Machine-learning estimates, not calculations

compound, space group, case, theory, result
hexagonal La2O3, P-3m1, interstitial N and substitutional Si on the La site side by side, surrogate HSE06, fixed-charge binding energy (q = +3) 0.78 eV
monoclinic ZrO2, P21/c, Ge on the Zr sublattice and Ba on the Zr sublattice on neighbouring sites, ML-estimated HSE06, complex binding energy with E_F at the host's own trapped hole's level 0.84 eV